compound & space group & method & result \\
\hline
tetragonal AgAl3As2O2 & P-4m2 & ML-HSEsol, of the electrons alone, at long wavelengths & birefringence 0.17 \\
orthorhombic CaAl2HfO6 & Pbcn & ML-r2SCAN meta-GGA & electron polaron binding energy 296 meV \\